Properties predicted by machine learning for materials that may not exist:

Calculations on SrAgP(10-12) [P6_3/mmc] with a CaF2(111) [Fm-3m] overlayer with ML-r2SCAN+rVV10 with HSE06 band edges yield a valence band offset (CaF2 relative to SrAgP) of -6.76 eV.
Calculations on IrF3(10-14) [R-3c] with a MgO(100) [Fm-3m] overlayer with ML-r2SCAN+rVV10 with HSE06 band edges yield a valence band offset (MgO relative to IrF3) of -0.99 eV.
With ML-r2SCAN+rVV10 with HSE06 band edges, we obtain for Fm-3m K2Pt(110) on Pnma GeS(001), fit 2 a valence band offset (K2Pt relative to GeS) of -0.33 eV.
With ML-r2SCAN+rVV10 with HSE06 band edges, we obtain for CuInS2(110) [I-42d] with a CaAgAs(10-10) [P-62m] overlayer a valence band offset (CaAgAs relative to CuInS2) of 1.16 eV.
With ML-r2SCAN+rVV10 with HSE06 band edges, we obtain for PtSc2O5(001) [Cmcm] with a TiO2(101) [I4_1/amd] overlayer a valence band offset (TiO2 relative to PtSc2O5) of -1.34 eV.
With ML-r2SCAN+rVV10 with HSE06 band edges, we obtain for Sr2NI(0001) [R-3m] with a Cu2O(111) [Pn-3m] overlayer a valence band offset (Cu2O relative to Sr2NI) of 0.91 eV.
Calculations on CuCrO2(1-102) [R-3m] with a GeSe(100) [Pnma] overlayer with ML-r2SCAN+rVV10 with HSE06 band edges yield a valence band offset (GeSe relative to CuCrO2) of 0.63 eV.
With ML-r2SCAN+rVV10 with HSE06 band edges, we obtain for La3TaO7(001) [Cmcm] with a MgAl2O4(110) [Fd-3m] overlayer a valence band offset (MgAl2O4 relative to La3TaO7) of -0.93 eV.